A fitted model's guesses

We ran ML-r²SCAN on Mg4Zr2GeCN8 in P-3m1, #164 and found that its r2SCAN electronic dielectric constant is 5.9.
When AgSbSe2 in P-421c, #114 is calculated with ML-r²SCAN, the r2SCAN electronic dielectric constant is 14.
We ran ML-HSE06, on the structure from r2SCAN on Mg2PbSiP4 in I-4, #82 and found that its ion-clamped dielectric constant from the HSE06 hybrid functional is 9.
When Ba4Ti3V2O15 in R-3m is calculated with ML-r²SCAN, the r2SCAN electronic dielectric constant is 5.1.
We ran ML-r²SCAN on ordered Tm3In2.5Ga2.5O12 in I-43m, #217 and found that its r2SCAN electronic dielectric constant is 4.1.
When CdPbF6 in R-3 is calculated with ML-HSE06, the ε_inf is 2.3.
We ran ML-r²SCAN on MgAu2F8 in P21/c, #14 and found that its ε_inf is 2.6.
When Ra3(PS4)(PO4) in P-1, #2 is calculated with ML-r²SCAN, the ε_inf is 3.7.
When Sr8Sn3Se9O17 in P21, #4 is calculated with ML-HSE06, the ε_inf is 3.8.
When Ca6ZrTa3V5O24 in P21/c, #14 is calculated with ML-HSE06, the ε_inf is 5.1.
When NaInH4 in C2/m, #12 is calculated with ML-r²SCAN, the r2SCAN electronic dielectric constant is 3.1.
We ran ML-HSE06 on Sr4H4IBr3O4 in P-4m2, #115 and found that its ε_inf is 3.1.
When Mn2FeO3 in Ibam, #72 is calculated with ML-r2SCANh, the ε_inf is 4.7.
When ordered Hf0.5Ti0.5O2 in P2/c, #13 is calculated with ML-r²SCAN, the ε_inf is 5.4.
We ran ML-HSE06 on ordered Zr0.75Ti0.25BrN in P-1, #2 and found that its ε_inf is 5.6.
We ran ML-HSE06 on Ba2MnC2O7 in P-421m, #113 and found that its ε_inf is 2.8.
When SrHf4N6 in C2/m, #12 is calculated with ML-HSE06, the ε_inf is 6.8.
We ran ML-r²SCAN on Cs2Te2Se in Fdd2 and found that its r2SCAN electronic dielectric constant is 6.1.
When CsGaBF8 in C2/m is calculated with ML-r²SCAN, the ε_inf is 2.1.
When La6Gd6ZrMn2Cu6O30 in P21 is calculated with ML-r2SCAN+U and HSE06, the ε_inf is 5.1.
When Y2TeSe2 in R3m is calculated with ML-r2SCAN and r2SCAN+rVV10, the ε_inf is 6.8.
When K4Y2Sn4MoO13 in P21/c is calculated with ML-r²SCAN, the r2SCAN electronic dielectric constant is 4.2.
We ran ML-HSE06 on melilite-type Sr2CuSi2O7 and found that its ε_inf is 2.8.
When Y2Pt2O5 in P42/m is calculated with ML-r²SCAN, the ε_inf is 6.5.